Machine-learning estimates, not calculations

ML-estimated HSE06 predicts that a complex of an As atom occupying an Al site and an Al vacancy in wurtzite AlN [P63mc] has a fixed-charge binding energy (q = +2) of 0.62 eV.
ML-estimated HSE06 gives a zirconium interstitial beside a Cd_Zr substitution in zircon, ZrSiO4 a pair binding energy for a Fermi level at mid-gap of 3.62 eV.
ML-predicted HSE06 predicts that the Ti_Ga substitutional defect paired with Mo at a site normally held by Ga at nearest-neighbour distance in beta-Ga2O3 [C2/m] has a fixed-charge binding energy (q = +4) of -1 eV.
surrogate HSE06 gives Ca on the Mo sublattice next to the C_S substitutional defect in bulk 2H-MoS2 a binding energy of the -2 complex of 0.49 eV.
ML-predicted HSE06 gives a single N interstitial adjacent to Al occupying one Ge site in diamond-cubic Ge [Fd-3m] a binding energy in the neutral charge state of 1.32 eV.
ML-hybrid DFT (HSE06) predicts that interstitial vanadium next to interstitial F in silicon has a binding energy Eb (F_i⁻ + vanadium_i⁺ → (F_i-vanadium_i)⁰, energy cost of separating the pair) of 1.31 eV.
surrogate HSE06 predicts that a complex of calcium substituting for gallium and antimony at a gallium site in zinc-blende GaAs [F-43m] has a binding energy (positive if they attract) (between neutral defects) of 1.89 eV.
surrogate HSE06 gives a nearest-neighbor pair of an extra, interstitial oxygen atom and fluorine replacing an oxygen atom in bixbyite In2O3 [Ia-3] a charge-neutral pair binding energy of 0.34 eV.
ML-HSE06 predicts that substitutional Nb on the Al sublattice next to an Al vacancy in θ-Al2O3 has a binding energy of the +2 complex of 0.4 eV.
ML-predicted HSE06 gives a complex of arsenic in place of one gallium atom and a Fe_Ga substitution in wurtzite GaN a binding energy for E_F pinned at the conduction band's bottom of 0.28 eV.
ML-predicted HSE06 predicts that O at a Hf site beside substitutional Lu on the Hf sublattice in monoclinic HfO2 has a neutral complex dissociation energy of 1.58 eV.
surrogate HSE06 gives Sc on Zn's site next to interstitial O in InGaZnO4 [P2/m] (an ordered alloy) a binding energy of the complex formed via Sc_Zn(+1) + O_i(+1) → Sc_Zn–O_i(+2) of -0.31 eV.
surrogate HSE06 predicts that As on Mg's site next to Ga on Mg's site in rock-salt MgO has a binding energy (positive if they attract) (As_Mg(+1) + Ga_Mg(+1) → As_Mg–Ga_Mg(+2)) of -0.14 eV.
ML-HSE06 gives O in place of one Si atom next to a Sc_Si substitution in 4H-SiC a binding energy of the -2 complex of 0.8 eV.
ML-predicted HSE06 gives the Ca_Ce-P_O pair in ceria (CeO2) [Fm-3m] a charge-neutral pair binding energy of 3.4 eV.
ML-predicted HSE06 predicts that the Be_Si-Sn_Si pair in α-quartz SiO2 [P3221] has an energy gain upon Be_Si(0) + Sn_Si(0) → Be_Si–Sn_Si(0) of 0.82 eV.
estimated HSE06 gives the Sr_Zr substitutional defect as a nearest neighbour of a single Co interstitial in monoclinic ZrO2 [P21/c] a binding energy (attraction positive) for Sr_Zr(-2) + Co_i(0) → Sr_Zr–Co_i(-2) of 0.37 eV.
surrogate HSE06 predicts that a complex of an interstitial Si atom and B substituting for Ge at nearest-neighbour separation in zinc-blende SiGe [F-43m] (an ordered alloy) has a binding energy evaluated at the conduction band's bottom of 0.63 eV.
ML-estimated HSE06 gives interstitial H in the first coordination shell of a single Sn atom replacing Si in β-Si3N4 a binding energy (positive if they attract) (Fermi level at mid-gap) of 0.14 eV.
estimated HSE06 gives S substituting for O as a nearest neighbour of one S atom in place of a host O atom in orthorhombic Si2N2O a binding energy (positive if they attract) (S_O(0) + S_O(0) → S_O–S_O(0)) of 0.09 eV.
ML-estimated HSE06 gives Be substituting for Si beside Be at a Si site in zircon-type HfSiO4 an energy lowering upon pairing, Be_Si(-1) + Be_Si(-1) → Be_Si–Be_Si(-2) of 0.82 eV.
ML-estimated HSE06 predicts that one Cd atom in place of a host La atom adjacent to N on the O sublattice in hexagonal La2O3 [P-3m1] has a neutral complex dissociation energy of 1.78 eV.
surrogate HSE06 predicts that a complex of the Li_i defect and a single As atom replacing C at nearest-neighbour separation in diamond (C) has a pair binding energy (As_C(+1) + Li_i(-1) → As_C–Li_i(0)) of 3.27 eV.
ML-estimated HSE06 gives an extra O atom between lattice sites paired with a single Ni interstitial at nearest-neighbour distance in cubic BN an energy gain upon Ni_i(0) + O_i(-1) → Ni_i–O_i(-1) of 2.1 eV.